Machine-learning estimates, not calculations

| crystal | functional | remark | work of separation [J/m²] |
|---|---|---|---|
| R-3m BaNiF6(10-10)/I-42m Zr3GeO8(001) junction | estimated r2SCAN+rVV10 | - | 0.6 |
| Pmmn Cu3Al(100)/R-3m CsICl2(01-12) junction | estimated r2SCAN+rVV10 | this method failed a lab check: work of separation | 0.9 |
| R-3m As(0001)/I4/mcm Pt3Ge(101) junction | estimated r2SCAN+rVV10 | - | 1.5 |
| Fm-3m MnO(100) on I4/mmm Ba2HfS4(001) | estimated r2SCAN+rVV10 | - | 0.7 |
| P-3m1 Ag2F(01-11)/Fm-3m Pt(111) junction | estimated r2SCAN+rVV10 | - | 2.2 |
| Fm-3m Co2FeAl(100)/Pm-3m ScRh3(100) junction | estimated r2SCAN+rVV10 | - | 5.6 |
| P21/m TaSe3(10-2)/Pnma Co2Si(100) junction | estimated r2SCAN+rVV10 | - | 2.4 |
| I41/a HfGeO4(001)/P42/mnm SnO2(100) junction | estimated r2SCAN+rVV10 | - | 0.7 |